According to ML-HSE06+D3, Ti$_{2}$TaTe$_{6}$ (titanium tantalum telluride) (space group C2/m) has an estimated band gap E$_{g}$ of 0.0 eV. According to ML-HSE06, amorphous tellurium-selenium (84 at.% Te and 16 at.% Se) (remark: a learned potential made the glass) has an estimated band gap (tail states excluded) of 1.1 eV. According to ML-r²SCAN, KLiSeO$_{3}$·2H$_{2}$O (space group P1) has a formation energy per atom of -1.3 eV/atom. At the ML-r2SCAN with HSE06's shift level, amorphous germanium-antimony-tellurium (33 at.% Ge, 15 at.% Sb and 52 at.% Te) (remark: a learned potential made the glass; this method failed a lab check) shows an estimated Tauc-plot optical bandgap of 0.4 eV. According to ML-r²SCAN, SrPdPt2 (space group Aea2) has a formation energy per atom of -0.7 eV/atom. At the ML-HSE06 + spin-orbit coupling level, In$_{0.1875}$Al$_{0.8125}$As/In$_{0.125}$Al$_{0.6875}$Ga$_{0.1875}$As$_{0.875}$P$_{0.125}$, pseudomorphic on InAs(001) (remark: this method failed a lab check) shows a conduction-band edge of In$_{0.125}$Al$_{0.6875}$Ga$_{0.1875}$As$_{0.875}$P$_{0.125}$ above that of In$_{0.1875}$Al$_{0.8125}$As of -0.1 eV. According to ML-r2SCAN+rVV10, I-4 ZnGa2Se4(100) on Pnnm RuP2(010) (remark: this method failed a lab check) has a work per unit area to separate the interface into two free surfaces of 0.9 J m-2. According to ML-r²SCAN, the NbB/InP(100) interface has an interface energy per unit area of 1.1 J m-2. At the ML-RPBE level, the (102) surface of SrCuTeF (space group P4/nmm) shows a C adsorption energy (RPBE) of 4.8 eV. According to ML-r2SCAN with HSE06 band edges, NbPtSi on AlGaSb2(001) (remark: this method failed a lab check) has an n-type Schottky barrier of 0.5 eV. At the ML-r2SCAN+rVV10 level, the (31-1) surface of K3Ca2US6 (space group C2/m) shows a VBM depth below vacuum of 4.1 eV. According to ML-r²SCAN, MgHf4N5 (space group C2/m) has a Drude plasma energy ħΩ_p of 5.6 eV.